Crystal	Space group	System	Method	Remark	Result
Ru(0001) coating on B$_{2}$O$_{3}$(01$\bar{1}$1)	-	-	ML-r2SCAN+rVV10 with HSE06 band edges	-	electron injection barrier 3.37 eV
Cd7SnTi8O24	I-4m2	(100) surface	ML-DFT (r2SCAN)	-	surface energy γ 0.93 J/m²
ScGaP$_{2}$	Pmc2$_{1}$, No. 26	(110) slab	ML-DFT (r2SCAN)	-	IP 5.24 eV
silver(I) sulfite (Ag$_{2}$SO$_{3}$)	P2$_{1}$/c, No. 14	Hf substitutional on Ag	ML-hybrid DFT (HSE06)	further charges may be stable	(0/1-) CTL above the VBM 2.67 eV
amorphous SiO$_{2}$/HfO$_{2}$ with a mixed-oxide dipole layer (75% B, 25% Li)	-	-	ML-DFT (r2SCAN)	a learned potential made the glass; this method failed a lab check; the HfO2 is largely crystalline	V$_{t}$ shift -0.582 V
Sc$_{4}$Pd$_{3}$Sn	R$\bar{3}$m, No. 166	-	ML-DFT (r2SCAN)	-	shear modulus G 32.7 GPa
Fe–W–H glass (78 at.% Fe, 3 at.% W and 19 at.% H, 1.824 g/cm3)	-	-	ML-r2SCAN+rVV10	a learned potential made the glass	elastic modulus 136 GPa
FeCoGe2	P4/mmm	-	ML-DFT (PBEsol)	-	E$_{f}$ -0.13 eV/atom
BaMn(TaO4)2	P-3	-	ML-r2SCAN+U	-	predicted energy band gap 2.78 eV
Ti(0001) [P6$_{3}$/mmc]/InGaAs$_{2}$(100) [P$\bar{4}$m2] [zincblende (110)] stack	-	-	ML-r2SCAN+rVV10 with HSE06 band edges	this method failed a lab check	electron injection barrier -0.13 eV
Fr$_{2}$ZnGeTe$_{4}$	I$\bar{4}$2m, No. 121	neutral Te vacancy, Te-rich chemical potentials	ML-r2SCAN+rVV10	-	ΔE$_{f}$ 1.48 eV
Ca$_{6}$Se$_{5}$	C2/m, No. 12	-	ML-DFT (r2SCAN)	-	hole effective mass 3.8 m₀
Lu$_{2}$ZrO$_{5}$	P$\bar{1}$, No. 2	O vacancy migration, ion charge: -2, path: the easiest	ML-HSE06 on a learned potential's paths	-	E$_{mig}$ 0.77 eV
Gd$_{2}$NbO$_{5}$	Cm, No. 8	-	ML-r2SCANh	without LO-TO splitting	top zone-centre optical mode 758 cm-1
Mg$_{7}$Zn$_{10}$As$_{2}$Te$_{14}$	Fmm2, No. 42	-	ML-DFT (r2SCAN)	without LO-TO splitting	top zone-centre optical mode 300 cm-1
In$_{0.875}$Ga$_{0.125}$As/CdSe on ZnSe(001)	-	-	ML-HSE06 + spin-orbit coupling	this method failed a lab check	E$_{c}$(CdSe) - E$_{c}$(In$_{0.875}$Ga$_{0.125}$As) 0.04 eV